Values estimated by a neural network (not first-principles results)

Q: What does ML-r2SCAN give for (Dy,Ta)Ox-inserted amorphous SiO2/HfO2 (inserted cations: 50% Dy, 50% Ta) (remark: a learned potential made the glass; this method failed a lab check; the HfO2 is largely crystalline)?
A: The threshold-voltage change (ΔVTH) is -0.18 V.

Q: What does ML-r2SCAN give for amorphous SiO2/HfO2 with a mixed-oxide dipole layer (50% Be, 50% Ta, 3.6×10¹⁴ cations/cm²) (remark: a learned potential made the glass; this method failed a lab check; the HfO2 is largely crystalline)?
A: The threshold-voltage change (ΔVTH) is 0.02 V.

Task: estimate the ML-r2SCAN result for amorphous SiO2/HfO2 with an oxide layer of 75% P and 25% Al (remark: a learned potential made the glass; this method failed a lab check; the HfO2 is largely crystalline).
Answer: threshold-voltage change (ΔVTH) -0.28 V

Task: estimate the ML-r2SCAN result for (La,Ca)Ox-inserted amorphous SiO2/HfO2 (inserted cations: 75% La, 25% Ca) (remark: a learned potential made the glass; this method failed a lab check; the HfO2 is largely crystalline).
Answer: threshold-voltage change (ΔVTH) -0.74 V

Task: estimate the ML-r2SCAN result for (Ta,Zr)Ox-inserted amorphous SiO2/HfO2 (inserted cations: 50% Ta, 50% Zr) (remark: a learned potential made the glass; this method failed a lab check; the HfO2 is largely crystalline).
Answer: threshold-voltage change (ΔVTH) -0.12 V

Q: What does ML-r2SCAN give for amorphous SiO2/HfO2 with an oxide layer of 75% Ti and 25% Po (remark: a learned potential made the glass; this method failed a lab check; the HfO2 is largely crystalline)?
A: The threshold-voltage change (ΔVTH) is -0.57 V.

Q: What does ML-r2SCAN give for amorphous SiO2/HfO2 with an oxide layer of 75% B and 25% Ti (remark: a learned potential made the glass; this method failed a lab check; the HfO2 is largely crystalline)?
A: The threshold-voltage change (ΔVTH) is -0.10 V.

Q: What does ML-r2SCAN give for amorphous SiO2/HfO2 with a mixed-oxide dipole layer (50% B, 50% Gd, 10.9×10¹⁴ cations/cm²) (remark: a learned potential made the glass; this method failed a lab check; the HfO2 is largely crystalline)?
A: The threshold-voltage change (ΔVTH) is -0.32 V.

Task: estimate the ML-r2SCAN result for (B,Ge)Ox-inserted amorphous SiO2/HfO2 (inserted cations: 75% B, 25% Ge) (remark: a learned potential made the glass; this method failed a lab check; the HfO2 is largely crystalline).
Answer: threshold-voltage change (ΔVTH) -0.15 V

Q: What does ML-r2SCAN give for (Lu,Po)Ox-inserted amorphous SiO2/HfO2 (inserted cations: 75% Lu, 25% Po) (remark: a learned potential made the glass; this method failed a lab check; the HfO2 is largely crystalline)?
A: The threshold-voltage change (ΔVTH) is -0.61 V.

Q: What does ML-r2SCAN give for (Eu,V)Ox-inserted amorphous SiO2/HfO2 (inserted cations: 75% Eu, 25% V) (remark: a learned potential made the glass; this method failed a lab check; the HfO2 is largely crystalline)?
A: The threshold-voltage change (ΔVTH) is -0.34 V.

Q: What does ML-r2SCAN give for (Nb,Ti)Ox-inserted amorphous SiO2/HfO2 (inserted cations: 75% Nb, 25% Ti) (remark: a learned potential made the glass; this method failed a lab check; the HfO2 is largely crystalline)?
A: The threshold-voltage change (ΔVTH) is -0.20 V.